Estimated by a model fitted to DFT

3C-SiC (F-43m), F on Si's site next to Te on C's site / ML-HSE06 (remark: shallow levels aren't counted) / transition level above valence band (+2/+1) 0.85 eV
2H-WS2, first-neighbour pair formed by Li occupying one W site and the Si-on-S substitution / surrogate HSE06 (remark: shallow levels aren't counted) / ε(+1/0) − E_V 0.19 eV
monoclinic HfO2, C_i-F_i complex / ML-estimated HSE06 (remark: shallow levels aren't counted) / transition level above valence band (0/-1) 3.37 eV
bixbyite Y2O3, Zn at a site normally held by Y paired with Na substituting for Y at nearest-neighbour distance / surrogate HSE06 (remark: shallow levels aren't counted) / transition level above valence band (0/-1) 1.1 eV
silicon, S on Si's site next to interstitial K / surrogate HSE06 (remark: shallow levels aren't counted) / thermodynamic +1/0 level above the valence band 1.06 eV
rutile GeO2 (P42/mnm), complex of an In_Ge substitution and substitutional Te on the O sublattice / ML-predicted HSE06 (remark: shallow levels aren't counted) / ε(+3/+1) referenced to the valence band edge 0.98 eV
low quartz (SiO2), Ge_Si substitutional defect and Li occupying one Si site side by side / ML-predicted HSE06 (remark: shallow levels aren't counted) / transition level above valence band (-1/-2) 3.71 eV
fluorite CaF2, In in place of one Ca atom paired with a Cr atom at an interstitial site / surrogate HSE06 (remark: shallow levels aren't counted) / +3/+2 charge-state transition energy above the VBM 3.67 eV
bixbyite Sc2O3, Fe on Sc's site next to interstitial Cu / estimated HSE06 (remark: shallow levels aren't counted) / 0/-1 level, VBM-referenced 4.97 eV
wurtzite AlN, nearest-neighbour pair of Cl substituting for N and the Ta-on-Al substitution / surrogate HSE06 (remark: shallow levels aren't counted) / E(+2/+1) − E_VBM 4.12 eV
tetragonal rutile SnO2, complex of the Be-on-Sn substitution and substitutional P on the O site at nearest-neighbour separation / ML-HSE06 (remark: shallow levels aren't counted) / +5/+3 level relative to the VBM 0.99 eV
β-Ga2O3 (C2/m), Ca occupying one Ga site and Si occupying one Ga site on neighbouring sites / ML-predicted HSE06 (remark: shallow levels aren't counted) / +1/0 ionization level above the VBM 0.53 eV
tetragonal SrTiO3 (I4/mcm), Ga_Ti-Cl_i pair / ML-estimated HSE06 (remark: shallow levels aren't counted) / transition level above valence band (-1/-2) 2.71 eV
BN (F-43m), Hf on B's site next to S on N's site / ML-predicted HSE06 (remark: shallow levels aren't counted) / ε(+1/0) above the valence band maximum 4.02 eV
fluorite CeO2, strontium substituting for cerium beside a Si_O substitution / ML-estimated HSE06 (remark: shallow levels aren't counted) / thermodynamic +2/0 level above the valence band 2.44 eV
rhombohedral LaAlO3, complex of Be at a site normally held by La and one Al atom in an interstitial position at nearest-neighbour separation / surrogate HSE06 (remark: shallow levels aren't counted) / +2/0 thermodynamic level (from VBM) 4.17 eV
zinc-blende GaP, In on Ga's site next to Sr on Ga's site / estimated HSE06 (remark: shallow levels aren't counted) / E(+1/0) − E_VBM 0.07 eV
hexagonal La2O3 (P-3m1), Zn_La-Fe_i complex / ML-HSE06 (remark: shallow levels aren't counted) / energy of the -1/-3 transition above the valence band top 4.76 eV
monoclinic ZrO2, complex of an interstitial Fe atom and one Nb atom in place of a host Zr atom at nearest-neighbour separation / surrogate HSE06 (remark: shallow levels aren't counted) / -1/-2 level relative to the VBM 5.19 eV
rutile TiO2, complex of substitutional Br on the O sublattice and interstitial Ni / ML-predicted HSE06 (remark: shallow levels aren't counted) / +3/+2 ionization level above the VBM 1.79 eV
HfSiO4 (I41/amd), Sn-on-Si substitution and the N-on-O substitution on neighbouring sites / estimated HSE06 (remark: shallow levels aren't counted) / 0/-1 level relative to the VBM 2.6 eV
HfZrO4 (Pc), nearest-neighbour pair of one Sb atom in place of a host Zr atom and the Na_Hf substitutional defect, an ordered alloy / ML-predicted HSE06 (remark: shallow levels aren't counted) / thermodynamic charge transition level (+2/+1) from the valence band 0.57 eV
InGaZnO4 (P2/m), Si substituting for O paired with Sr replacing an In atom, an ordered alloy / surrogate HSE06 (remark: shallow levels aren't counted) / location of ε(0/-1) above the valence band edge 2.54 eV
zinc-blende GaAs, first-neighbour pair formed by Na occupying one Ga site and a vacant Ga site / ML-predicted HSE06 (remark: shallow levels aren't counted) / energy of the -2/-3 transition above the valence band top 0.92 eV
bixbyite In2O3 (Ia-3), nearest-neighbor pair of a H_i interstitial and Mo in place of one In atom / surrogate HSE06 (remark: shallow levels aren't counted) / +3/+2 level relative to the VBM 1.98 eV
alpha-Al2O3, carbon replacing an aluminum atom beside beryllium substituting for aluminum / ML-estimated HSE06 (remark: shallow levels aren't counted) / location of ε(-5/-6) above the valence band edge 7.82 eV
GaSb-I, first-neighbour pair formed by Zn at a site normally held by Ga and one Mg atom in place of a host Ga atom / ML-HSE06 (remark: shallow levels aren't counted) / E(-1/-2) − E_VBM 0.18 eV
2H-WSe2 (P63/mmc), B_W-Nb_W pair / ML-estimated HSE06 (remark: shallow levels aren't counted) / energy of the 0/-1 transition above the valence band top 0.21 eV
zinc-blende ZnSe (F-43m), complex of the Ca_Zn substitutional defect and Nb substituting for Zn at nearest-neighbour separation / ML-estimated HSE06 (remark: shallow levels aren't counted) / ε(+1/0) referenced to the valence band edge 1.95 eV
wurtzite GaN (P63mc), Mn on Ga's site next to Mo on Ga's site / estimated HSE06 (remark: shallow levels aren't counted) / E(+3/+2) − E_VBM 0.36 eV
zircon, ZrSiO4, Fe on Zr's site next to Nb on Zr's site / estimated HSE06 (remark: shallow levels aren't counted) / transition level above valence band (0/-1) 3.91 eV
rock-salt MgO, P occupying one O site adjacent to the F interstitial / estimated HSE06 (remark: shallow levels aren't counted) / ε(+1/0) above the valence band maximum 2.09 eV